K7Na3CaLu3P7 [P-1] | ML-r²SCAN+rVV10 | hole effective mass m_p*: 3.4 m_e
Ca [R-3m], dilute Au solute | ML-r²SCAN+rVV10 | E_sol relative to the pure solute element: -0.88 eV